Estimates for ideal, clean interfaces

compound  functional  work of separation [J/m^2]
cubic V3Si(110) on a cubic ZrN(100) substrate  estimated r²SCAN+rVV10  3.38
Fm-3m LaSe(100) on P42/mnm IrO2(110)  estimated r²SCAN+rVV10  3.62